Estimated by a model fitted to DFT

Q: What does ML-estimated r²SCAN+rVV10 give for TaSe₃(001) on a Nd(0001) substrate?
A: The ideal work of separation (W_sep) is 2.4 J/m².

Q: What does ML-estimated r²SCAN+rVV10 give for the Ta₂O₅(110) (B-type pentoxide type)–La(111) interface (remark: this method failed a lab check: a work of adhesion's change between two substrates)?
A: The separation work is 2.43 J/m².

Task: estimate the ML-estimated r²SCAN+rVV10 result for Pnma SrRuO3(010) on P-43m Cu3TaSe4(100) (remark: this method failed a lab check: work of separation).
Answer: ideal work of separation (W_sep) 1.13 J/m²

Q: What does ML-estimated r²SCAN+rVV10 give for Ti₃InN(111) on a ThP(100) substrate?
A: The ideal work of separation (W_sep) is 2.32 J/m².

Q: What does ML-estimated r²SCAN+rVV10 give for FeAl₃Si₂(001) on a Nb(110) substrate?
A: The ideal work of separation (W_sep) is 3.96 J/m².

Q: What does ML-estimated r²SCAN+rVV10 give for tetragonal HfO₂(100) on a Mg₂Si(110) substrate?
A: The ideal work of separation (W_sep) is 1.61 J/m².

Task: estimate the ML-estimated r²SCAN+rVV10 result for Ta₂C(0001) on a TiN(100) substrate.
Answer: ideal work of separation (W_sep) 2.93 J/m²

Task: estimate the ML-estimated r²SCAN+rVV10 result for Cu₃Ge(001) on a tetragonal YSi₂(101) substrate.
Answer: ideal work of separation (W_sep) 2.22 J/m²

Q: What does ML-estimated r²SCAN+rVV10 give for SrHg(100) on a TaP(103) substrate?
A: The ideal work of separation (W_sep) is 1.93 J/m².

Q: What does ML-estimated r²SCAN+rVV10 give for Fm-3m MgO(100) on Cmc21 Ag2GeS3(110)?
A: The ideal work of separation (W_sep) is 0.58 J/m².

Task: estimate the ML-estimated r²SCAN+rVV10 result for Immm V3B4(001) on Fd-3m YNi2(111).
Answer: ideal work of separation (W_sep) 3.62 J/m²

Q: What does ML-estimated r²SCAN+rVV10 give for PrN(100) on a CuCl(100) substrate?
A: The ideal work of separation (W_sep) is 1.24 J/m².